Estimated by a model fitted to DFT

crystal, symmetry, system, method, remark, result
β-Ga2O3, C2/m, "gallium-vacancy-assisted migration of gallium-site rhenium, 1+ charge state", estimated r²SCAN, -, migration barrier 3.16 eV
rutile GeO2, -, titanium substituting for germanium adjacent to a missing oxygen atom, surrogate HSE06, -, binding energy (positive if they attract) (between neutral defects) 0.02 eV
HfSiO4, I4_1/amd, cadmium substituting for silicon adjacent to lutetium substituting for silicon, ML-predicted HSE06, -, binding energy (positive if they attract) (Fermi level at the conduction band's bottom) -0.65 eV
hexagonal La2O3, P-3m1, "bromine diffusing interstitially, 3+ charge state", estimated r²SCAN, -, migration barrier 1.51 eV
ZnO, -, chlorine substituting for oxygen adjacent to indium substituting for zinc, surrogate HSE06, -, binding energy (positive if they attract) (between neutral defects) -0.79 eV
ferroelectric orthorhombic HfO2, -, sulfur substituting for oxygen adjacent to silicon substituting for hafnium, ML-estimated HSE06, shallow levels aren't counted, transition level below conduction band (+8/+6) 5.58 eV
diamond cubic Si, Fd-3m, interstitial Co next to interstitial Co, surrogate HSE06, -, binding energy (positive if they attract) (Co_i(+1) + Co_i(+1) → Co_i–Co_i(+2)) -0.26 eV
InGaZnO4, P2/m, "B on Ga's site next to interstitial N, an ordered alloy", ML-predicted HSE06, -, binding energy (positive if they attract) (B_Ga(0) + N_i(-1) → B_Ga–N_i(-1)) 0.78 eV
zinc blende SiGe, -, "missing germanium atom adjacent to an interstitial nickel atom, alloy with ordered site occupancy", surrogate HSE06, -, binding energy (positive if they attract) (Fermi level at mid-gap) 1.72 eV
HfZrO4, Pc, "Li on Zr's site next to Si on O's site, an ordered alloy", estimated HSE06, -, binding energy (positive if they attract) (Li_Zr(-3) + Si_O(0) → Li_Zr–Si_O(-3)) 1.03 eV
GaP, -, titanium substituting for gallium adjacent to zirconium substituting for gallium, estimated HSE06, -, binding energy (positive if they attract) (Fermi level at mid-gap) 0.17 eV
zinc blende BN, -, molybdenum substituting for boron adjacent to phosphorus substituting for nitrogen, surrogate HSE06, shallow levels aren't counted, transition level above valence band (+2/+1) 2.09 eV